crystal; symmetry; functional; remark; highest-frequency Γ mode without LO–TO splitting [1/cm]
SrCaFeO3Cl; P4/nmm; ML-r²SCAN; without LO-TO splitting; 700
Ag4O4Ti; P42/n; ML-r²SCAN; without LO-TO splitting; 742